## monoclinic AcO6Rh3 in C2/m, #12, Rh_Ac
ML-hybrid DFT (HSE06) results
remark: further charges may be stable
charge-state transition level (0/1-) referenced to the VBM: 1.36 eV

## LiMg4GaF12 in I41md, interstitial H
ML-r2SCAN with HSE06 band edges results
remark: further charges may be stable
charge-state transition level (0/1-) referenced to the VBM: 6.71 eV

## cubic ordered PbZr0.875Ti0.125O3 in Pm-3m, #221, Li_Pb
ML-r2SCAN with HSE06 band edges results
remark: further charges may be stable
charge-state transition level (0/1-) referenced to the VBM: 0.30 eV

## AgIn3P2Te2 in P-4m2, Ca on P's site
ML-hybrid DFT (HSE06) results
remark: further charges may be stable
charge-state transition level (0/1-) referenced to the VBM: 0.21 eV

## orthorhombic Ag2HgSe4Si in Pmn21, #31, V_Se
ML-hybrid DFT (HSE06) results
remark: further charges may be stable
charge-state transition level (0/1-) referenced to the VBM: 0.98 eV

## tetragonal Al2MgN4Si in I-42m, #121, Li_Mg
ML-DD-RSH-CAM results
remark: further charges may be stable
charge-state transition level (0/1-) referenced to the VBM: 1.88 eV

## BaAs2O6 in C2/c, Si on As's site
ML-hybrid DFT (HSE06) results
remark: further charges may be stable
charge-state transition level (0/1-) referenced to the VBM: 1.07 eV

## monoclinic O6S2Sn in P21/c, #14, Cl_O
ML-r2SCAN with HSE06 band edges results
remark: further charges may be stable
charge-state transition level (0/1-) referenced to the VBM: 3.64 eV

## rhombohedral K2O12Te3Zr in R-3m, #166, V_Zr
ML-r2SCAN with HSE06 band edges results
remark: further charges may be stable
charge-state transition level (0/1-) referenced to the VBM: 1.88 eV

## monoclinic ordered Mg0.5Cd0.5Te in Cm, #8, Co_Mg
ML-hybrid DFT (HSE06) results
remark: further charges may be stable
charge-state transition level (0/1-) referenced to the VBM: 1.89 eV

## monoclinic AsClS in P21/m, #11, V_Cl
ML-hybrid DFT (HSE06) results
remark: further charges may be stable
charge-state transition level (0/1-) referenced to the VBM: 1.88 eV

## chalcopyrite GeMgP2, Al_Ge
ML-r2SCAN with HSE06 band edges results
remark: further charges may be stable
charge-state transition level (0/1-) referenced to the VBM: 0.11 eV

## monoclinic ordered CuAlTe1.5Se0.5 in C2, #5, N_Te
ML-DD-RSH-CAM results
remark: further charges may be stable
charge-state transition level (0/1-) referenced to the VBM: 0.06 eV

## tetragonal AgGa3P2S2 in P-4m2, #115, Zr_P
ML-DD-RSH-CAM results
remark: further charges may be stable
charge-state transition level (0/1-) referenced to the VBM: 1.41 eV

## Lu2Zr2Sn2O11 in P-4n2, Lu on Zr's site
ML-hybrid DFT (HSE06) results
remark: further charges may be stable
charge-state transition level (0/1-) referenced to the VBM: 0.76 eV

## hexagonal O26Si4Sr3Ta6 in P-62m, #189, Zn_Ta
ML-hybrid DFT (HSE06) results
remark: further charges may be stable
charge-state transition level (0/1-) referenced to the VBM: 1.19 eV